Estimated by a model fitted to DFT

We ran ML-predicted r2SCAN+rVV10 on a film of Ni3Ge(111) [Pm-3m] on RbPrSe2(0001) [R-3m] (remark: this method failed a lab check: work of separation) and found that its ideal work of separation is 0.5 J/m^2.